Formula	Symmetry	Case	Functional	Remark	Result
film of hexagonal AlTi4N3(0001) on monoclinic B4C(010)	-	-	ML-r2SCAN+rVV10 with HSE06 band edges	this method failed a lab check	barrier height Φ_Bn 2.31 eV
NiAsO3	P21/c	-	ML-HSE	-	predicted band gap 4.38 eV
B4H7AsO2S2	Fdd2	-	ML-r2SCAN+rVV10	-	effective mass of holes 3.9 m_0
Tm16Ge3Bi9S4	Cm	-	ML-r2SCAN+rVV10	-	shear modulus G 44.8 GPa
KNiH9C2O10	P-1	-	ML-r²SCAN	-	bulk modulus B_0 32.6 GPa
GaN/In0.1875Al0.0625Ga0.75N, pseudomorphic on AlN(0001)	-	-	ML-HSE06 + spin-orbit coupling	this method failed a lab check	valence-band offset (first layer minus the second layer) -0.25 eV
film of cubic SrMg(110) on tetragonal LiOH(001)	-	-	ML-r2SCAN+rVV10 with HSE06 band edges	this method failed a lab check	barrier height Φ_Bn 0.76 eV
K solute in hcp Co at 900 K	-	-	ML-r²SCAN	-	Gibbs energy of GB segregation -1.71 eV
GaSb/Hg0.0625Zn0.9375Te on In0.125Al0.875Sb(001)	-	-	ML-HSE06 + spin-orbit coupling	this method failed a lab check	valence-band offset (first layer minus the second layer) 0.66 eV
RbAc2NbO6	R-3	-	ML-PBE0	-	high-frequency dielectric constant 3.62
fcc palladium	-	dilute Mo impurity	ML-r²SCAN	-	solution enthalpy referenced to the pure solute element -0.71 eV
ML PdS2 in contact with HfSiS	-	-	ML-r2SCAN+rVV10	-	unrelaxed work of separation W_sep 0.29 J/m²